# Values estimated by a neural network for possibly hypothetical materials (not first-principles results)

We ran ML-r2SCAN+U+rVV10 on the (10-1) surface of C4H6AgF6N2Sb (space group P21/c) (from the bulk band edges) and found that its ionisation energy is 6.40 eV.
We ran ML-HSE06 with spin–orbit coupling on the interface of In0.375Ga0.625As0.6875Sb0.3125 with InAsP (50% P) (substrate: AlAs0.375Sb0.625(001)) (remark: this method failed a lab check) and found that its VBO (first layer − the second layer) is 0.48 eV.
When Sn6Fe6Gd (space group P6/mmm) is calculated with ML-DFT-PBEsol, the intrinsic resistivity at 300 K is 86 uOhm cm.
We ran ML-r2SCAN+U and HSE06 on Ba4Sr2Ir3Ta3O18 (space group P-3m1) and found that its optical dielectric constant is 5.24.